These calculated values have been blurred a little, so none is exact.

For the transition level ε(+/0) measured from the VBM of a pair made of nitrogen substituting for oxygen and silicon substituting for aluminum in sapphire (Al2O3), approximate PBE0 yields 2.01 eV.
Modelling a pair made of germanium substituting for silicon and a vacancy on the silicon sublattice in quartz (SiO2) (#154) (remark: Ge_Si–v_Si(-2) can rearrange into a lower defect; Ge_Si–v_Si(-2) may not be converged; Ge_Si–v_Si(-4) has rearranged away from the named sites; Ge_Si–v_Si(-4) may not be converged; Ge_Si–v_Si can rearrange into a lower defect) with approximate DFT-HSE06, one finds that the transition level ε(2-/4-) measured from the VBM is 5.3 eV.
The table lists the approximate DFT-HSE06 transition level ε(4+/2+) measured from the VBM for a pair made of a vacancy on the nitrogen sublattice and an interstitial hydrogen atom in sinoite (Si2N2O) (remark: v_N–H_i(+4) may not be converged; v_N–H_i can rearrange into a lower defect; at or just beyond a band edge in HSE06) as -0.50 eV.
For a pair made of carbon substituting for oxygen and strontium substituting for zirconium in baddeleyite (ZrO2), the approximate DFT-r2SCAN transition level ε(2-/4-) measured from the VBM is 2.62 eV.
The approximate DFT-r2SCAN functional places the transition level ε(0/-) measured from the VBM for a pair made of titanium substituting for zirconium and a vacancy on the oxygen sublattice in baddeleyite (ZrO2) at about 2.96 eV.
[approximate DFT-HSE06] The transition level ε(2+/+) measured from the VBM for a pair made of fluorine substituting for oxygen and nitrogen substituting for oxygen in cubic Sc2O3 is about 1.79 eV.
Entry for a pair made of carbon substituting for nitrogen and a vacancy on the nitrogen sublattice in Al1 N1: approximate DFT-HSE06 transition level ε(-/2-) measured from the VBM = 5.0 eV.
Entry for a pair made of tin substituting for hafnium and an interstitial nitrogen atom in baddeleyite-type HfO2: approximate DFT-r2SCAN transition level ε(+/0) measured from the VBM = 1.3 eV.
For the transition level ε(2+/0) measured from the VBM for a pair made of carbon substituting for oxygen and tin substituting for indium in cubic In2O3, the approximate DFT-r2SCAN value is 1.20 eV.
The approximate DFT-r2SCAN transition level ε(-/3-) measured from the VBM for Mg on Hf's site next to Y on Hf's site in HfZrO4 (Pc, an ordered alloy) (remark: Mg_Hf–Y_Hf(-3) can rearrange into a lower defect; Mg_Hf–Y_Hf can rearrange into a lower defect) is about 0.64 eV.
The transition level ε(+/3-) measured from the VBM that approximate DFT-HSE06 assigns to a pair made of carbon substituting for oxygen and gallium substituting for zirconium in baddeleyite (ZrO2) is about 3.63 eV.
The short answer is that the approximate PBE0 transition level ε(+/0) measured from the VBM for a pair made of silicon substituting for aluminum and yttrium substituting for aluminum in Al1 N1 is 5.96 eV.
With exchange and correlation described by approximate DFT-HSE06, the transition level ε(0/2-) measured from the VBM for aluminum substituting for boron in hexagonal BN (remark: some electrons of Al_B(-2) may be the host's own) is 5.78 eV.
Note that the approximate PBE0 transition level ε(+/-) measured from the VBM for gallium substituting for magnesium in Mg1 O1 is about 6.51 eV.
With exchange and correlation described by approximate DFT-HSE06, the transition level ε(0/-) measured from the VBM for a pair made of calcium substituting for gallium and phosphorus substituting for nitrogen in Ga1 N1 (remark: Ca_Ga–P_N can rearrange into a lower defect) is about 1.11 eV.
For the transition level ε(2+/0) measured from the VBM of N on O's site next to interstitial H in monoclinic ZrO2 (P21/c), approximate DFT-r2SCAN yields about 1.42 eV.
Note on a pair made of titanium substituting for indium and a vacancy on the oxygen sublattice in c-In2O3: transition level ε(3+/+) measured from the VBM with approximate PBE0 is 3.82 eV.
Based on approximate DFT-HSE06, the transition level ε(2+/0) measured from the VBM for a pair made of nitrogen substituting for oxygen and zinc substituting for tin in rutile SnO2 (#136) is estimated at 1.51 eV.
